According to ML-r2SCAN+rVV10, the (114) Sn2Ca2O5Cl2 surface in I4/mmm has an ionisation energy of 6.16 eV.
According to ML-r2SCAN+rVV10, the (100) ZnCH2 surface in I-4m2 has an ionisation energy of 5.08 eV.
According to ML-DFT-r2SCAN, the (010) Ba4LiGe2ON5 surface in P-1 has an ionisation energy of 2.11 eV.
At the ML-DFT-r2SCAN level, the (010) surface of CaGaGeN3 in Cc shows an ionisation energy of 4.77 eV.
According to ML-DFT-r2SCAN, the (10-14) surface of ScAgZn2O4 in R-3m has an ionisation energy of 5.05 eV.
According to ML-DFT-r2SCAN, the (110) Bi2Ba3O6 surface in I4/mmm has an ionisation energy of 3.83 eV.
At the ML-r2SCAN+rVV10 level, the (100) HVO3 surface in P21/c shows an ionisation energy of 8.53 eV.
At the ML-r2SCAN+rVV10 level, the (110) MgAs2O6 surface in P42/mnm shows an ionisation energy of 8.16 eV.
According to ML-r2SCAN+rVV10, the (110) LaBr2Cl surface in I4/m has an ionisation energy of 7.58 eV.
At the ML-r2SCAN+rVV10 level, the (31-1) CaBa2B2S6 surface in C2/m shows an ionisation energy of 5.10 eV.
At the ML-DFT-r2SCAN level, the (001) Re2SiP2 surface in P-4c2 shows an ionisation energy of 5.02 eV.
At the ML-DFT-r2SCAN level, the (0001) Ta3K3N8 surface in P-3m1 shows an ionisation energy of 2.69 eV.
According to ML-r2SCAN+rVV10, the (010) Li3PSe4 surface in Pmn21 has an ionisation energy of 5.85 eV.
At the ML-r2SCAN+rVV10 level, the (10-17) ZnLi2SeS surface in R3m shows an ionisation energy of 5.23 eV.
According to ML-DFT-r2SCAN, the (10-2) Ca2SiO4 surface in C2/c has an ionisation energy of 5.20 eV.
According to ML-r2SCAN+U, the (130) NiCu4Pr8Ca3O20 surface in Cm (remark: 4f levels left out) has an ionisation energy of 4.60 eV.